# A fitted model's guesses for known or invented materials (not calculations)

[ML-DD-r2SCANH with spin-orbit coupling] HfB2O5 (C2/c): predicted VBM–CBM gap = 8.4 eV